Surrogate-model predictions

1. P4132 Ta3Al2C(110) on Pm-3m RbGeI3(110): surrogate r2SCAN+rVV10 (remark: this method failed a lab check: work of separation) work of separation 1.5 J/m²
2. P63/mmc Mg(0001) on Fm-3m ScB12(100): surrogate r2SCAN+rVV10 work of separation 2.5 J/m²
3. hexagonal Hf2S (10-12) on top of pyrite-type PdSb2 (100): surrogate r2SCAN+rVV10 work of separation 2.6 J/m²
4. P-6m2 WN(10-10) on Fm-3m ScS(100): surrogate r2SCAN+rVV10 work of separation 2.1 J/m²
5. trigonal MgAl2C2 (10-11) on top of rhombohedral RbTbSe2 (10-11): surrogate r2SCAN+rVV10 work of separation 0.6 J/m²
6. B32 LiGa (110) on top of cubic SrMg (110): surrogate r2SCAN+rVV10 work of separation 1.4 J/m²
7. γ-Mg2GeO4 (111) on top of rhombohedral CaPtF6 (01-12): surrogate r2SCAN+rVV10 work of separation 1.4 J/m²
8. SiO2 (001) (I-42d) on top of monoclinic Zn3Mo2O9 (101): surrogate r2SCAN+rVV10 work of separation 1.3 J/m²
9. cubic PdCu3 (100) on top of rhombohedral Ga2O3 (0001): surrogate r2SCAN+rVV10 (remark: this method failed a lab check: work of separation) work of separation 1.5 J/m²
10. tetragonal TiAl (101) on top of trigonal HfTe2 (0001): surrogate r2SCAN+rVV10 work of separation 0.9 J/m²
11. cubic CsAu (110) on top of orthorhombic GeSe (100): surrogate r2SCAN+rVV10 work of separation 0.5 J/m²
12. rhombohedral BaSnF6 (10-10) on top of t-ZrO2 (001): surrogate r2SCAN+rVV10 work of separation 1.2 J/m²